Estimates, from a fitted model

# ML-estimated band gap [eV]; ML-estimated bulk modulus [gigapascals]; ML-estimated thermal conductivity k [W/mK]
Ba2YBiSe5 = 1.60 44 0.55
SmCa3CNCl2 = 1.34 60 2.21
V6Zn11O26 = 2.92 110 2.48
orthorhombic VSrCsO4 (#19) = 3.76 44 1.51
SnTl2BaSe4 = 1.51 23 0.455
YKSiSe4 = 2.72 25 1.16
Li2Sb0.98Bi0.02 = 0.78 30 4.84
LiPb2C2NO5 = 3.63 47 1.03
rhombohedral Pb3La4O12 (#148) = 2.32 140 2.34
trigonal Cs3In1.02Bi0.98Cl9 (#150) = 3.29 16 0.313
Ni0.12OZn0.88 = 3.32 150 11.4
PtZnV2O8 = 1.77 90 2.87
BrSb = 1.12 17 1.03
monoclinic Ba2CuAs2O8 (#12) = 2.88 58 2.67
Cu2CdGeS3.78O0.22 = 1.97 79 1.71
W0.9Ta0.1O3 = 2.90 80 4.54
BaPr0.5Sm0.5Sn2S6 = 1.51 52 0.61
Zn2NF0.1Cl0.9 = 3.21 75 3.84
CuGaS0.98Se1.02 = 2.09 79 3.91
BCoSe3 = 1.09 47 4.91
cubic AlAs0.14Sb0.86 (#216) = 1.60 59 17.9
Cr6Pr2SO15 = 2.66 140 2.61
NiK2Se10 = 1.34 19 0.80
Cu1.8335Ag0.0965Zn0.98Si1.03Se4 = 2.24 73 1.45